Surrogate-model predictions

A complex of Hf-site La and O-site Te (LaHf–TeO) in orthorhombic HfO2 (hafnia) [Pca2_1] was studied in ML-predicted DFT-HSE06, where its binding energy (positive if they attract) (between neutral defects) equals 1.69 eV.

Within ML-estimated DFT-HSE06, a complex of O-site As and Al-site Fe (AsO–FeAl) in sapphire (aluminum oxide) is found to have a binding energy (positive if they attract) (As_O(+3) + Fe_Al(0) → As_O–Fe_Al(+3)) of 1.37 eV.

Be on Si's site next to In on Si's site in 4H-SiC [P63mc] was studied in ML-estimated DFT-HSE06, where its binding energy (positive if they attract) (Fermi level at the valence band's top) equals 0.64 eV.

A complex of Ga-site Cd and a Cl interstitial (Cd_Ga–Cl_i) in GaAs (gallium arsenide) was studied in surrogate DFT-HSE06, where its binding energy (positive if they attract) (Cd_Ga(-1) + Cl_i(-1) → Cd_Ga–Cl_i(-2)) equals -0.1 eV.

A complex of Al-site Mn and N-site O (MnAl–ON) in AlN (aluminum nitride) was studied in estimated DFT-HSE06, where its binding energy (positive if they attract) (Mn_Al(-1) + O_N(-1) → Mn_Al–O_N(-2)) equals 0.43 eV.

Within ML-predicted DFT-HSE06, Ca on Zr's site next to Sr on Hf's site in HfZrO4 [Pc] (an ordered alloy) is found to have a binding energy (positive if they attract) (between neutral defects) of 0.87 eV.

Within ML-estimated DFT-HSE06, a complex of a Zn-site vacancy and a F interstitial (V_Zn–F_i) in ZnO (zinc oxide) is found to have a binding energy (positive if they attract) (v_Zn(+1) + F_i(0) → v_Zn–F_i(+1)) of 2.07 eV.

Within surrogate DFT-HSE06, a complex of Ca-site Hf and F-site S (HfCa–SF) in cubic calcium fluoride is found to have a binding energy (positive if they attract) (between neutral defects) of 4.75 eV.

Within ML-estimated DFT-HSE06, a complex of Hf-site La and a H interstitial (La_Hf–H_i) in zircon-type hafnium silicate is found to have a binding energy (positive if they attract) (La_Hf(0) + H_i(+1) → La_Hf–H_i(+1)) of 0.19 eV.

A complex of Si-site Cu and a N interstitial (Cu_Si–N_i) in zinc-blende SiGe (alloy in an ordered configuration) was studied in estimated DFT-HSE06, where its binding energy (positive if they attract) (Fermi level at the valence band's top) equals 0.75 eV.

A complex of an O-site vacancy and a Co interstitial (V_O–Co_i) in baddeleyite (zirconium dioxide) was studied in ML-predicted DFT-HSE06, where its binding energy (positive if they attract) (v_O(+1) + Co_i(+1) → v_O–Co_i(+2)) equals 0.5 eV.

A complex of Si-site Ga and a H interstitial (Ga_Si–H_i) in sinoite (disilicon dinitride oxide) was studied in estimated DFT-HSE06, where its binding energy (positive if they attract) (between neutral defects) equals 4.9 eV.

Within ML-estimated DFT-HSE06, a complex of a vanadium interstitial and a vanadium interstitial in diamond (carbon) is found to have a binding energy (positive if they attract) (between neutral defects) of 3.67 eV.

Within ML-predicted DFT-HSE06, a complex of O-site P and a Co interstitial (P_O–Co_i) in hexagonal lanthana [P-3m1] is found to have a binding energy (positive if they attract) (P_O(+1) + Co_i(+2) → P_O–Co_i(+3)) of 0.52 eV.

A complex of vanadium at a substitutional site and a vanadium interstitial in Ge (germanium) was studied in estimated DFT-HSE06, where its binding energy (positive if they attract) (vanadium_Ge(-1) + vanadium_i(+2) → vanadium_Ge–vanadium_i(+1)) equals 1.39 eV.

A complex of Ga at a substitutional site and a Be interstitial (Ga_Si–Be_i) in Si (silicon) was studied in estimated DFT-HSE06, where its binding energy (positive if they attract) (between neutral defects) equals 1.17 eV.

A complex of B-site Be and B-site Hf (BeB–HfB) in zinc-blende boron nitride was studied in surrogate DFT-HSE06, where its binding energy (positive if they attract) (Be_B(-1) + Hf_B(+1) → Be_B–Hf_B(0)) equals 0.83 eV.

Within ML-estimated DFT-HSE06, a complex of Ti-site C and a Ti-site vacancy (CTi–VTi) in rutile (titanium dioxide) is found to have a binding energy (positive if they attract) (Fermi level at the host's own trapped hole's level) of 0.96 eV.

Hf on Ge's site next to In on Ge's site in rutile GeO2 [P42/mnm] was studied in ML-estimated DFT-HSE06, where its binding energy (positive if they attract) (Hf_Ge(0) + In_Ge(-1) → Hf_Ge–In_Ge(-1)) equals 0.03 eV.

Ga on Y's site next to Si on Y's site in cubic Y2O3 [Ia-3] was studied in ML-estimated DFT-HSE06, where its binding energy (positive if they attract) (Ga_Y(0) + Si_Y(+1) → Ga_Y–Si_Y(+1)) equals 0.67 eV.

S on N's site next to Y on Si's site in beta-Si3N4 [P63/m] was studied in ML-predicted DFT-HSE06, where its binding energy (positive if they attract) (Fermi level at mid-gap) equals 0.93 eV.

Sc on In's site next to Sr on Zn's site in InGaZnO4 [P2/m] (an ordered alloy) was studied in ML-DFT-HSE06, where its binding energy (positive if they attract) (Sc_In(0) + Sr_Zn(+1) → Sc_In–Sr_Zn(+1)) equals 0.15 eV.

Within estimated DFT-HSE06, a complex of Mo-site Zn and an O interstitial (Zn_Mo–O_i) in 2H-molybdenum disulphide is found to have a binding energy (positive if they attract) (Zn_Mo(-3) + O_i(0) → Zn_Mo–O_i(-3)) of 0.01 eV.

Within estimated DFT-HSE06, a complex of La-site Sn and La-site Zn (SnLa–ZnLa) in rhombohedral LAO is found to have a binding energy (positive if they attract) (between neutral defects) of 3.91 eV.

A complex of W-site Zn and a W-site vacancy (ZnW–VW) in 2H-tungsten disulfide was studied in estimated DFT-HSE06, where its binding energy (positive if they attract) (Zn_W(0) + v_W(0) → Zn_W–v_W(0)) equals 1.55 eV.

A complex of As-site O and In-site Sn (OAs–SnIn) in CuAu-I ordered InGaAs2 [P-4m2] (alloy in an ordered configuration) was studied in surrogate DFT-HSE06, where its binding energy (positive if they attract) (O_As(+1) + Sn_In(+1) + 2 e⁻ → O_As–Sn_In(0)) equals 0.25 eV.

Within ML-estimated DFT-HSE06, As on O's site next to Ge on Si's site in alpha-quartz SiO2 [P3221] is found to have a binding energy (positive if they attract) (As_O(-1) + Ge_Si(0) → As_O–Ge_Si(-1)) of 0.92 eV.

A complex of an In-site vacancy and a Ni interstitial (V_In–Ni_i) in InP (indium phosphide) was studied in ML-predicted DFT-HSE06, where its binding energy (positive if they attract) (v_In(-2) + Ni_i(0) → v_In–Ni_i(-2)) equals 1.54 eV.

Within estimated DFT-HSE06, a complex of Ga-site Ag and Ga-site Hf (AgGa–HfGa) in beta-gallium(III) oxide [C2/m] is found to have a binding energy (positive if they attract) (Ag_Ga(-1) + Hf_Ga(+1) → Ag_Ga–Hf_Ga(0)) of 0.59 eV.

F on O's site next to Re on In's site in bixbyite In2O3 [Ia-3] was studied in ML-estimated DFT-HSE06, where its binding energy (positive if they attract) (F_O(+1) + Re_In(+3) → F_O–Re_In(+4)) equals -1.14 eV.

Within estimated DFT-HSE06, Mo on Ga's site next to Si on Ga's site in wurtzite GaN [P63mc] is found to have a binding energy (positive if they attract) (Fermi level at mid-gap) of -0.36 eV.

Within ML-predicted DFT-HSE06, a complex of O-site F and Be-site Na (FO–NaBe) in alpha-beryllium oxide is found to have a binding energy (positive if they attract) (F_O(+1) + Na_Be(0) → F_O–Na_Be(+1)) of 0.99 eV.